Machine-learning estimates, not calculations

hexagonal La2O3 (space group P-3m1), missing oxygen atom beside a tin atom occupying a lanthanum site by ML-predicted HSE06 -> energy lowering upon pairing, Sn_La(-3) + v_O(0) → Sn_La–v_O(-3) 1.36 eV
Si-I, boron at a silicon site paired with sulfur at a silicon site by estimated HSE06 -> binding energy (positive if they attract) (B_Si(-1) + S_Si(+1) → B_Si–S_Si(0)) 0.5 eV
wurtzite AlN, 1NN complex of Ta substituting for Al with Si at a site normally held by Al by surrogate HSE06 -> pair binding energy for a Fermi level at the valence band's top -1.03 eV
zinc-blende ZnS, B occupying one Zn site and Ta substituting for Zn on neighbouring sites by surrogate HSE06 -> equilibrium binding energy at mid-gap -0.22 eV
zinc-blende InP, single Zn atom replacing In adjacent to Ta occupying one In site by surrogate HSE06 -> energy lowering upon pairing, Ta_In(+2) + Zn_In(-1) → Ta_In–Zn_In(+1) 0.59 eV
monoclinic Ga2O3, nearest-neighbour configuration of an interstitial Ni atom and substitutional B on the Ga site by surrogate HSE06 -> binding energy (positive if they attract) (B_Ga(0) + Ni_i(+1) → B_Ga–Ni_i(+1)) 0.71 eV
ferroelectric orthorhombic HfO2, Lu atom occupying a Hf site paired with a Sn_Hf substitution by ML-estimated HSE06 -> binding energy at E_F = the host's own trapped hole's level 0.14 eV
4H-SiC, Be at a site normally held by C and Ga occupying one Si site on neighbouring sites by surrogate HSE06 -> binding energy (positive if they attract) (Be_C(0) + Ga_Si(-1) → Be_C–Ga_Si(-1)) 0.69 eV